Machine-learning estimates, not calculations

{"compound": "cubic BAs", "space_group": "F-43m", "system": "Si on B's site next to interstitial Li", "method": "ML-predicted HSE06", "binding energy (positive if they attract) (Fermi level at mid-gap) [eV]": -0.43}